Learned estimates of DFT results (not first-principles results).

Calculations on amorphous Si10Se75S15 with ML-r2SCAN+rVV10 (remark: a learned potential made the glass) yield a CN_avg of 2.
With ML-r2SCAN+rVV10, we obtain for Ba₂Ni₁₅RuSi₂Ta₆ [I4/mmm] (remark: probably metallic, and in good metals electrons carry most of the heat) a minimum lattice contribution to the thermal conductivity of 0.8 W/(m K).
Calculations on C₂LaLiO₆ [C2/c] with ML-r2SCAN meta-GGA yield a sum of IR intensities of 8537 km/mol.
Calculations on AgNpO₈P₂ [C2/m] with ML-r2SCAN meta-GGA yield an E_coh with spin-orbit coupling of 5.4 eV/atom.
With ML-r2SCAN meta-GGA, we obtain for Mg₁₆ScSi₄Zr [P4/mmm] an imaginary part of the interband dielectric function at 3 eV of 16.
Calculations on Ca₂Cu₅S₁₂ [R3̄m] with ML-r2SCAN meta-GGA yield an unscreened Drude plasma energy of 1.8 eV.
With ML-r2SCAN meta-GGA, we obtain for GaO₁₂P₃Zr₂ [R3̄c] a minimum lattice contribution to the thermal conductivity of 1.4 W/(m K).
With ML-r2SCAN meta-GGA, we obtain for F₇Hg₂K₃ [I4/mmm] an electron effective mass in the ab plane of 0.5 m_e.
Calculations on GaLu₇O₁₂ [C2/c] with ML-r2SCAN meta-GGA yield an electron Fröhlich parameter α_e of 1.8.
Calculations on Ag₅Cu₂Sr [I4/mmm] with ML-r2SCAN meta-GGA yield an electronic DOS at the Fermi energy of 0.32 per eV per atom.
Calculations on As₂Sc₆Zn [P6̄2m] with ML-r2SCAN meta-GGA yield an imaginary part of the interband dielectric function at 1 eV of 20.
Calculations on AsCoO₆Ru [P3̄1c] with ML-r2SCAN+U yield an ab-plane hole mass of 3 m_e.
With ML-r2SCAN + SOC, we obtain for Ba₂BrN [R3̄m] a band gap E_g including spin-orbit coupling (r2SCAN) of 1.2 eV.
With ML-r2SCAN+rVV10 with HSE06 band edges, we obtain for CaH₂(001) on a Cs₂SnCl₆(110) substrate, coincidence cell 2 a CBO (CaH₂ − Cs₂SnCl₆) of 3.0 eV.
Calculations on Bi₄Mg₆Sr [I4/mmm] with ML-r2SCAN+rVV10 yield a minimum unscreened plasma energy over polarizations of 2.1 eV.
With ML-r2SCAN shifted to the HSE06 gap, we obtain for LuNd₃O₁₃Sb₂Ti [P3m1] an ordinary refractive index at 589 nm of 2.1.
Calculations on CdO₆RhSb [P312] with ML-r2SCAN meta-GGA yield a formation energy per atom including spin-orbit coupling of -1.2 eV/atom.
With ML-r2SCAN meta-GGA, we obtain for C₄IrZr₆ [Cmcm] an electronic DOS at the Fermi energy of 0.27 per eV per atom.
Calculations on Ca2CoHfO6 [P21/c] with ML-PBEsol+U yield a n of 2.7.
With ML-r2SCAN meta-GGA, we obtain for BaO₆RhW [P312] a valence-band density-of-states effective mass of 4 m_e.
With ML-r2SCAN+rVV10, we obtain for NbAs4S10Cl5 [P-1] a predicted lowest direct bandgap of 1.6 eV.
Calculations on AsBiLuS [R3m] with ML-r2SCAN+rVV10 yield a visible transmittance T_vis at a film thickness of 10 nm of 41 %.
Calculations on samarium stannate [Fd3̄m] (at 300 kelvin) with ML-r2SCAN meta-GGA yield a median group speed of heat-conducting phonon modes of 3.4 km s⁻¹.
Calculations on OsSbTe [P2₁/c] (at 300 kelvin) with ML-r2SCAN meta-GGA yield a lattice thermal conductivity κ_l in the c direction of 23 W/(m K).